Estimates for ideal, clean interfaces

{"compound": "F-43m NiMnSb(100) on F-43m ZnSe(110)", "method": "ML-predicted r2SCAN+rVV10", "remark": "this method failed a lab check: work of separation", "work of separation W_sep [J/m2]": 1.3}
{"compound": "hexagonal thulium (0001) on top of cubic iron monosilicide (100)", "method": "ML-predicted r2SCAN+rVV10", "remark": "this method failed a lab check: work of separation", "work of separation W_sep [J/m2]": 4}
{"compound": "Pm-3n Nb3Au(110) on Fd-3m MgSc2S4(100)", "method": "ML-predicted r2SCAN+rVV10", "remark": "this method failed a lab check: work of separation", "work of separation W_sep [J/m2]": 2.3}
{"compound": "hexagonal lutetium (10-11) on top of orthorhombic copper diselenide (001)", "method": "ML-predicted r2SCAN+rVV10", "work of separation W_sep [J/m2]": 4.1}
{"compound": "tetragonal TaMoN (001) on top of tetragonal Ba2ZrO4 (001)", "method": "ML-predicted r2SCAN+rVV10", "remark": "this method failed a lab check: work of separation", "work of separation W_sep [J/m2]": 1.1}
{"compound": "hexagonal LaZn5 (10-10) on top of tetragonal zirconium silicon selenide (001)", "method": "ML-predicted r2SCAN+rVV10", "work of separation W_sep [J/m2]": 1.2}
{"compound": "monoclinic cobalt monogermanide (001) on top of tetragonal AgLaOS (001)", "method": "ML-predicted r2SCAN+rVV10", "remark": "this method failed a lab check: work of separation", "work of separation W_sep [J/m2]": 2.3}
{"compound": "Fd-3m LuIr2(111) on P63/mmc Ti(10-11)", "method": "ML-predicted r2SCAN+rVV10", "work of separation W_sep [J/m2]": 5.9}
{"compound": "cubic PdCu3 (110) on top of cubic potassium magnesium fluoride (100)", "method": "ML-predicted r2SCAN+rVV10", "remark": "this method failed a lab check: work of separation", "work of separation W_sep [J/m2]": 0.6}
{"compound": "interface between cobalt aluminide (110) and TiSi-terminated pentatitanium trisilicide (0001)", "method": "ML-predicted r2SCAN+rVV10", "remark": "this method has passed no lab check, and failed one on pairs that react", "work of separation W_sep [J/m2]": 3.4}
{"compound": "Sr(111) on TaN(11−20) (ε-TaN structure)", "method": "ML-predicted r2SCAN+rVV10", "remark": "this method has passed no lab check, and failed one on pairs that react", "work of separation W_sep [J/m2]": 1.9}
{"compound": "hexagonal aluminum diboride (0001) on top of tetragonal platinum(II) sulfide (112)", "method": "ML-predicted r2SCAN+rVV10", "remark": "this method failed a lab check: work of separation", "work of separation W_sep [J/m2]": 2.6}